Estimates, from a fitted model

Columns: ML-estimated volume per atom [Å^3]; ML-estimated Debye temperature [K]; ML-estimated bulk modulus K [GPa]; ML-estimated ΔH_f [eV/atom]
MgPt$_{2}$Se$_{4}$ | 21.3, 218, 67, -0.61
LiB$_{2}$AsS$_{6}$ | 19.79, 269, 20.0, -0.56
CsLiAs2O4 | 18.13, 223, 23.7, -1.74
Ho$_{5}$Ti$_{2}$Au$_{2}$ | 24.4, 195, 70, -0.46
LiIn$_{0.25}$La$_{0.75}$AsHO$_{5}$ (P4$_{3}$2$_{1}$2) | 11.63, 411, 79, -2.20
ScAgAu$_{2}$ | 17.48, 219, 123, -0.55
ScMnP | 14.82, 490, 119, -1.13
Rb$_{3}$Li$_{3}$Ti$_{2}$F$_{12}$ | 14.56, 327, 37.9, -3.38
BaCaGe | 33.3, 222, 32.3, -0.65
Dy$_{2}$AuP$_{2}$ | 21.2, 276, 100, -1.31
La$_{6}$Al$_{43}$W$_{4}$ (P6$_{3}$/mcm) | 18.67, 405, 90, -0.28
MnFe$_{2}$I$_{2}$Cl$_{2}$O$_{7}$ | 16.67, 255, 43.6, -1.18
AgSr2PSeS4 | 23.5, 249, 49.5, -1.29
La0.96Sm0.04Cu0.4Te2 | 29.7, 213, 54, -1.38
Sr$_{3}$CaNb$_{2}$O$_{9}$ (P$\bar{3}$m1) | 13.88, 463, 124, -3.25
Ho$_{2}$ZnO$_{4}$ | 13.98, 386, 137, -3.31
Ce10Ga5O4 (I4/mcm) | 22.5, 241, 75, -1.64
Ba11Cd6Sb12 | 36.3, 184, 34.3, -0.94
La3TiRh5 (P63/mcm) | 19.52, 195, 112, -0.72
BaBiTe$_{2.94}$Se$_{0.06}$ | 36.2, 164, 32.0, -0.89
CdP4H24C6B2O14 | 9.37, 325, 18.2, -1.03
TbH$_{5}$C$_{4}$SBr$_{2}$O$_{7}$ (P2$_{1}$/c) | 13.77, 245, 19.5, -1.16
Na2Ga2SbO6F (C2/c) | 12.42, 427, 90, -2.18
ErWSi$_{2}$ | 17.04, 363, 153, -0.59